Values estimated by a neural network for real and hypothetical materials:

ML-r2SCAN gives ScTi2Ni4Sb4 (Immm) an imaginary part of the interband dielectric function at 1.25 eV of 18.8.

ML-r²SCAN+rVV10 predicts that the rhodium silicide (001)/bismuth(0001) interface (remark: this method failed a lab check) has a W_ad (capped at 2γ_metal) of 0.62 J m⁻².